Learned estimates of DFT results for known or invented materials.

ML-r2SCAN meta-GGA run on ZnO (000-1) contacted by Rh2Ge finished: interface energy = 1.51 J m-2
ML-r2SCAN meta-GGA run on amorphous S0.37Ge0.35Se0.28 (remark: a learned potential made the glass) finished: static k value = 7.7
ML-r2SCAN meta-GGA run on K5TcO4F2 (space group Amm2) finished: bulk modulus B0 = 36.3 GPa
ML-r2SCAN meta-GGA run on VPt9Al2 (space group P4/mmm) finished: rigidity modulus = 103 GPa
ML-r2SCAN+rVV10 run on amorphous Si0.69W0.2Al0.11O2.15 (remark: a learned potential made the glass) finished: mass per unit volume = 3.12 g cm⁻³
ML-r2SCAN+rVV10 with HSE06 band edges run on SrGeO3 (11-1)/BP (110) finished: valence band discontinuity ΔEv (positive if higher in SrGeO3) = -3.29 eV
ML-HSE06 hybrid DFT run on RaTe (space group Pm-3m) finished: predicted Eg = 1.85 eV
ML-r2SCAN+rVV10 run on dilithium 4,4'-biphenyldicarboxylate (C14H8Li2O4) finished: rigidity modulus = 9.3 GPa